Surrogate-model predictions

With estimated HSE06, we obtain for a complex of Be replacing a Si atom and a Cr atom at an interstitial site in 3C-SiC [F-43m] a reaction energy gain for Be_Si(-2) + Cr_i(+1) → Be_Si–Cr_i(-1) of 2.32 eV.
With surrogate HSE06, we obtain for a single Si atom replacing O and the Br-on-O substitution on neighbouring sites in β-Ga2O3 [C2/m] a E_B (neutral) of 1.21 eV.
Calculations on a single Ba atom replacing Si adjacent to substitutional Ga on the Si site in α-quartz SiO2 [P3221] with ML-HSE06 yield a binding energy (positive if they attract) (between neutral defects) of 1.96 eV.
Calculations on the Be_Al-Be_Al complex in α-Al2O3 [R-3c] with estimated HSE06 yield a binding energy (positive if they attract) (Be_Al(-1) + Be_Al(-1) → Be_Al–Be_Al(-2)) of -0.5 eV.
Calculations on C occupying one Si site paired with one Fe atom in an interstitial position at nearest-neighbour distance in zinc-blende SiGe (an ordered alloy) with surrogate HSE06 yield a binding energy (positive if they attract) (C_Si(0) + Fe_i(+1) → C_Si–Fe_i(+1)) of 0.16 eV.
Calculations on the nearest-neighbour pair of a single Zn atom replacing Ga and one Na atom in an interstitial position in wurtzite GaN with ML-predicted HSE06 yield a binding energy (positive if they attract) (Zn_Ga(-1) + Na_i(+1) → Zn_Ga–Na_i(0)) of 0.71 eV.
Calculations on a nearest-neighbor pair of Ge on the Zn site and B replacing a Zn atom in crystalline InGaZnO4, with Ga and Zn ordered in rows with ML-predicted HSE06 yield an energy released by the reaction B_Zn(+1) + Ge_Zn(+2) → B_Zn–Ge_Zn(+3) of -0.43 eV.
Calculations on a complex of a La_Zr substitution and the Zr vacancy in monoclinic ZrO2 with surrogate HSE06 yield a fixed-charge binding energy for La_Zr(-1) + v_Zr(-4) → La_Zr–v_Zr(-5) of -0.16 eV.
Calculations on a single Cr interstitial paired with P on the Si sublattice at nearest-neighbour distance in silicon with ML-estimated HSE06 yield a binding energy of the neutral pair of 0.16 eV.
Calculations on a Na_Hf substitution paired with a H_i interstitial in monoclinic HfO2 with ML-estimated HSE06 yield a binding energy, neutral complex from neutral partners of 5.43 eV.
Calculations on Cu on Hf's site next to Fe on Hf's site in zircon-type HfSiO4 with ML-predicted HSE06 yield an energy gain upon Cu_Hf(-1) + Fe_Hf(-1) → Cu_Hf–Fe_Hf(-2) of 0.2 eV.
Calculations on As substituting for O paired with interstitial Na in bixbyite In2O3 with ML-predicted HSE06 yield a pair binding energy at total charge +2 of -0.03 eV.
Calculations on a Na interstitial beside S substituting for N in wurtzite AlN [P63mc] with surrogate HSE06 yield a binding energy (positive if they attract) (S_N(+1) + Na_i(+1) → S_N–Na_i(+2)) of -0.48 eV.
Calculations on a carbon atom occupying a phosphorus site paired with a potassium atom occupying an indium site in zinc-blende InP with ML-estimated HSE06 yield a pair binding energy at total charge -2 of 0.17 eV.
With surrogate HSE, we obtain for a defect pair of a substitutional bismuth dopant and vanadium in an interstitial position in carbon [Fd-3m, No. 227] a pair binding energy for E_F at the CBM (positive = bound) of 2 eV.